Estimates from a network trained on simulations for known or invented materials (not calculations):

[ML-r2SCAN+rVV10 with HSE06 band edges] mercury magnesium telluride HgMgTe₂ [Pmn2₁, #31], Te_Hg (remark: further charges may be stable): trap level Et − Ev (+1/0) = 0.33 eV
[ML-r2SCAN+rVV10] Al4PAs3 [P-43m], (100) surface, from the bulk band edges: ionization potential (IP) = 5.63 eV
[ML-HSE06 + SOC] InGaAs (In fraction 0.3125)/InGaSb (In fraction 0.125) heterojunction, coherently strained to (001)-oriented InP (remark: this method failed a lab check): valence-band offset (In₀.₃₁₂₅Ga₀.₆₈₇₅As minus In₀.₁₂₅Ga₀.₈₇₅Sb) = -0.81 eV
[an ML model of the study of adsorption in HSE06 (starting from r2SCAN's structures)] (131)-oriented LaFe₂GeC surface [Cmcm, #63]: ΔE_ads(OH) at the HSE06 level = -1.47 eV
[ML-r²SCAN] lanthanum nickel platinum silicide La₂NiPt₃Si₄ [P4̄m2, #115]: plasma frequency ωp = 4.34 eV
[ML-r2SCAN+rVV10] Nb₂O₅(110) with a Zr(0001) overlayer (remark: this method failed a lab check): interfacial work of separation = 3.38 J/m2
[ML-r2SCAN+rVV10 with HSE06 band edges] 1L-PtSe₂ contacted by Re(0001) (remark: this method failed a lab check): n-type Schottky barrier height = 1.05 eV
[ML-r2SCAN+rVV10] spinel CdSc₂S₄: κL (avg., isotopically pure, 300 K, r2SCAN-BTE) = 7.0 W/(m·K)